Estimated by a model fitted to DFT

formula	theory	remark	work of separation [J m⁻²]
hexagonal Ta$_2$AlC(0001) covered by hexagonal HfB$_2$(10-11)	estimated r2SCAN+rVV10	-	4.82
monoclinic TaON(100) covered by orthorhombic ZnSiN$_2$(010)	estimated r2SCAN+rVV10	-	2.97
trigonal CaMg$_2$Bi$_2$(0001) covered by tetragonal Mo$_3$B$_2$(110)	estimated r2SCAN+rVV10	this method failed a lab check: work of separation	1.98
Cmcm Pd3Te2(010) on P63/mmc Nb2AlC(0001)	estimated r2SCAN+rVV10	-	3.62
tetragonal AlGaAs$_2$(112) [zincblende (110)] covered by orthorhombic SrHfO$_3$(001)	estimated r2SCAN+rVV10	-	1.6
Pnma PtSi(011) on Pnma Pt2Ge3(001)	estimated r2SCAN+rVV10	-	2.71
hexagonal MgB$_2$(10-11) covered by cubic ZrRu(110)	estimated r2SCAN+rVV10	-	3.28
cubic TiCoSb(110) covered by tetragonal PbTiO$_3$(100)	estimated r2SCAN+rVV10	-	1.75
P63/mmc Ta2AlC(0001) on Pm-3m SrMg(111)	estimated r2SCAN+rVV10	-	2.81
Ccce AuSn4(010) on Fm-3m VN(100)	estimated r2SCAN+rVV10	-	0.93
rhombohedral CuAlO$_2$(11-20) covered by cubic Ir(100)	estimated r2SCAN+rVV10	this method failed a lab check: work of separation	1.94
hexagonal ScB$_2$(11-20) covered by oP$_{10}$-CrB$_4$(101)	estimated r2SCAN+rVV10	-	4.2